Surrogate-model predictions

aluminum(110) on MgAu(111) by ML-predicted r²SCAN+rVV10 → interface separation energy 2.22 J m⁻²
dizirconium silicide (101) on copper zinc germanium sulfide (001) by ML-predicted r²SCAN+rVV10 (remark: this method failed a lab check: work of separation) → interface separation energy 2.18 J m⁻²
calcium peroxide (001) on gallium phosphate (10-12) by ML-predicted r²SCAN+rVV10 → interface separation energy 0.58 J m⁻²
HfSiS(001) on calcium oxide (100) by ML-predicted r²SCAN+rVV10 (remark: this method failed a lab check: work of separation) → interface separation energy 0.63 J m⁻²
Cmcm YGe3(010) on P42/mnm MgH2(110) by ML-predicted r²SCAN+rVV10 (remark: this method failed a lab check: work of separation) → interface separation energy 1.24 J m⁻²
LaRu2(100) on titanium nitride (100) by ML-predicted r²SCAN+rVV10 → interface separation energy 2.26 J m⁻²
SrSn2As2(0001) on iron platinum (100) by ML-predicted r²SCAN+rVV10 → interface separation energy 2.23 J m⁻²
titanium dioxide (101) [P42/mnm] on SrGa4O7(100) by ML-predicted r²SCAN+rVV10 → interface separation energy 2.02 J m⁻²